Properties predicted by machine learning for possibly hypothetical materials.

With ML-DFT-r2SCAN, we obtain for amorphous Co61B34Zr5 (remark: a learned potential made the glass) a density ρ of 7.82 g/cm3.
With ML-r²SCAN+rVV10, we obtain for amorphous Ge55Zr32Ni13 oxide (remark: a learned potential made the glass) a density ρ of 4.69 g/cm3.
With ML-r²SCAN+rVV10, we obtain for Si-Te-Sn glass (37 at.% Te and 8 at.% Sn, balance Si) (remark: a learned potential made the glass) a density ρ of 4.17 g/cm3.
With ML-r²SCAN+rVV10, we obtain for tin indium germanium oxide glass (In/(Sn+In+Ge) = 0.45, Ge/(Sn+In+Ge) = 0.03) (remark: a learned potential made the glass) a density ρ of 6.67 g/cm3.
Calculations on glassy Ni-Fe-Al (28 at.% Fe and 16 at.% Al, balance Ni) with ML-DFT-r2SCAN (remark: a learned potential made the glass) yield a density ρ of 7.58 g/cm3.
Calculations on hafnium scandium lanthanum silicon oxide glass (Sc/(Hf+Sc+La+Si) = 0.14, La/(Hf+Sc+La+Si) = 0.14, Si/(Hf+Sc+La+Si) = 0.12) with ML-r²SCAN+rVV10 (remark: a learned potential made the glass) yield a density ρ of 7.48 g/cm3.
With ML-r²SCAN+rVV10, we obtain for amorphous Sb14Se83S3 (remark: a learned potential made the glass) a density ρ of 4.52 g/cm3.
With ML-DFT-r2SCAN, we obtain for AlSi glass (atomic ratio Al:Si = 60:40) (remark: a learned potential made the glass) a density ρ of 3.34 g/cm3.
Calculations on hafnium aluminum silicon oxide glass (Al/(Hf+Al+Si) = 0.27, Si/(Hf+Al+Si) = 0.24) with ML-r²SCAN+rVV10 (remark: a learned potential made the glass) yield a density ρ of 6.24 g/cm3.
Calculations on amorphous Zn37Hf30Ge24Sn9 oxide with ML-r²SCAN+rVV10 (remark: a learned potential made the glass) yield a density ρ of 6.70 g/cm3.
With ML-r²SCAN+rVV10, we obtain for indium tin tungsten oxide glass (In0.85Sn0.1W0.05O1.625) (remark: a learned potential made the glass) a density ρ of 6.91 g/cm3.
With ML-r²SCAN+rVV10, we obtain for germanium zinc tungsten oxide glass (Zn/(Ge+Zn+W) = 0.3, W/(Ge+Zn+W) = 0.09) (remark: a learned potential made the glass) a density ρ of 4.74 g/cm3.
Calculations on amorphous Cr80Si20 oxide with ML-r²SCAN+rVV10 (remark: a learned potential made the glass) yield a density ρ of 3.68 g/cm3.
With ML-DFT-r2SCAN, we obtain for glassy Pt-B-Nb (26 at.% B and 4 at.% Nb, balance Pt) (remark: a learned potential made the glass) a density ρ of 14.57 g/cm3.
With ML-DFT-r2SCAN, we obtain for glassy Fe-Ta (13 at.% Ta, balance Fe) (remark: a learned potential made the glass) a density ρ of 9.42 g/cm3.
With ML-r²SCAN+rVV10, we obtain for amorphous Te67Al21P12 oxide (remark: a learned potential made the glass) a density ρ of 4.77 g/cm3.
Calculations on aluminum strontium silicon barium oxide glass (Sr/(Al+Sr+Si+Ba) = 0.39, Si/(Al+Sr+Si+Ba) = 0.08, Ba/(Al+Sr+Si+Ba) = 0.07) with ML-r²SCAN+rVV10 (remark: a learned potential made the glass) yield a density ρ of 3.79 g/cm3.
Calculations on SiBON glass (34.3 at.% Si, 6.5 at.% B, 20.7 at.% O and 38.5 at.% N) with ML-r²SCAN+rVV10 (remark: a learned potential made the glass) yield a density ρ of 2.72 g/cm3.
With ML-r²SCAN+rVV10, we obtain for silicon gallium oxide glass (Ga/(Si+Ga) = 0.38) (remark: a learned potential made the glass) a density ρ of 3.00 g/cm3.
Calculations on tantalum tellurium germanium oxide glass (Ta0.79Te0.14Ge0.07O2.395) with ML-r²SCAN+rVV10 (remark: a learned potential made the glass) yield a density ρ of 6.99 g/cm3.
With ML-DFT-r2SCAN, we obtain for glassy Co-B-Si-Zr (13 at.% B, 6 at.% Si and 4 at.% Zr, balance Co) (remark: a learned potential made the glass) a density ρ of 8.16 g/cm3.
Calculations on scandium titanium oxide glass (Sc0.93Ti0.07O1.535) with ML-r²SCAN+rVV10 (remark: a learned potential made the glass) yield a density ρ of 3.84 g/cm3.
With ML-r²SCAN+rVV10, we obtain for amorphous In47Fe37Zn16 oxide (remark: a learned potential made the glass) a density ρ of 6.19 g/cm3.
Calculations on silicon indium aluminum zinc oxide glass (In/(Si+In+Al+Zn) = 0.18, Al/(Si+In+Al+Zn) = 0.15, Zn/(Si+In+Al+Zn) = 0.05) with ML-r²SCAN+rVV10 (remark: a learned potential made the glass) yield a density ρ of 3.23 g/cm3.